Neural-network predictions

[ML-r2SCAN+rVV10 shifted to the HSE06 gap] ZrCO4 (I41/amd, no. 141): n(0) = 1.92
[ML-r2SCAN shifted to the HSE06 gap] BaCaTi2Ge2O10 (P21): n(0) = 1.98
[ML-r2SCAN shifted to the HSE06 gap] BaNa2BHF8 (R-3m, no. 166): n(0) = 1.395
[ML-r2SCAN shifted to the HSE06 gap] NaSi2N3 (Cmc21, no. 36): n(0) = 1.93
[ML-r2SCAN shifted to the HSE06 gap] La2PtO5 (P21/c, no. 14): n(0) = 2.23
[ML-r2SCAN shifted to the HSE06 gap] Sc(CN2)Cl (P21/m, no. 11): n(0) = 2.08
[ML-r2SCAN shifted to the HSE06 gap] Mg3GeF8 (Cm, no. 8): n(0) = 1.473
[ML-r2SCAN shifted to the HSE06 gap] K3BN2 (P21/c, no. 14): n(0) = 1.78
[ML-r2SCAN shifted to the HSE06 gap] MgScGaS4 (Imma): n(0) = 2.49
[ML-r2SCAN shifted to the HSE06 gap] LaSc2Ag6Bi3Te12 (P2/m): n(0) = 4.03
[ML-r2SCAN shifted to the HSE06 gap] Ca2AgRhO6 (P21/m, no. 11): n(0) = 3.44
[ML-r2SCAN shifted to the HSE06 gap] SrZr15Ni2O33 (P-1, no. 2): n(0) = 2.06
[ML-r2SCAN+rVV10 shifted to the HSE06 gap] Rb3Hg2AsI2Cl3 (P2/c, no. 13): n(0) = 2.03
[ML-r2SCAN+U shifted to the HSE06 gap] Lu2Ti2NiRuO9 (C2/m, no. 12): n(0) = 2.40
[ML-r2SCAN+rVV10 shifted to the HSE06 gap] K2Na5CdGaP4 (P21/m, no. 11): n(0) = 2.58
[ML-r2SCAN+rVV10 shifted to the HSE06 gap] NaAg2Cd2Cl7 (I4/mmm): n(0) = 1.85